Estimated by a model fitted to DFT

Task: estimate the ML-r2SCAN+rVV10 result for a Nb2Se(100)/fcc Co(111) stack.
Answer: work of separation 2.9 J/m²

Task: estimate the ML-r2SCAN+rVV10 result for a LaCd(110)/TaN(10-10) (P-6m2) stack.
Answer: work of separation 2.3 J/m²